Estimated by a model fitted to DFT

At the surrogate r²SCAN+rVV10 level, the GeO₂ (110) (rutile structure)–Ag (001) interface (remark: this method failed a lab check: a work of adhesion's change between two substrates) shows a work of separation of 1.09 J m⁻².